Estimates, from a fitted model

Columns: ML-estimated ionisation potential [electron-volts]; ML-estimated average atomic volume [Å³]; ML-estimated total thermal conductivity [W/(m K)]; ML-estimated band-gap energy [electron-volts]; ML-estimated Debye temperature Θ_D [K]
BrO = 7.82 22 2.15 3.40 139
Ca3Ge2O7 = 6.79 13.9 3.06 5.19 410
Ba2Sn2O7 = 5.94 14.1 6.3 3.22 492
MnI (space group F-43m) = 5.84 31 1.86 3.20 143
Sc2Te4O11 (space group C2/c) = 6.55 14.4 1.71 3.81 307
ZrS1.07Se0.93 = 6.53 24 6.5 1.42 243
Sr4LiMo2N7 = 4.47 16.3 2.94 2.22 355
BaIr4O8 = 4.69 12.3 4.41 0.66 334
SnH5CN2Cl3 = 6.83 15.4 1.09 3.42 200
LiCaAuN2 = 4.16 14.0 5.1 1.49 309
Cu3Te2I11 = 6.06 36 0.83 1.44 123
CaSn0.4Mo0.6O3 = 5.01 12.1 3.01 1.37 524
PtI2 = 5.74 32 2.54 1.66 120
K8Sb4Si = 2.46 38 0.74 0.97 166
H6C2SeCl2O = 6.94 13.0 1.15 3.86 219
Al2MgBr8 = 8.00 32 0.69 5.68 131
Zn1.28Sn0.72N2 = 5.69 12.8 23.7 1.41 459
Zn1.25Sn0.75N2 (space group P63mc) = 5.62 12.7 23.9 1.51 460